Estimates, from a fitted model

# ML-estimated lattice thermal conductivity [W/(m K)]; ML-estimated characteristic Debye temperature [K]; ML-estimated thermal conductivity [W/(cm K)]
Hg1 Pt2 Si2: 3.20 227 0.26
Bi1 Co1 Ni1: 3.20 220 0.13
K5 Ni1 Sb2: 0.69 175 0.010
Co2 P2 Rb1: 6.9 316 0.18
lithium disulfide: 1.98 401 0.025
copper antimony ditelluride: 1.38 186 0.035
ZnP$_{0.14}$As$_2$Te$_{0.86}$: 2.62 245 0.025
Ga3 Mn1: 4.11 357 0.15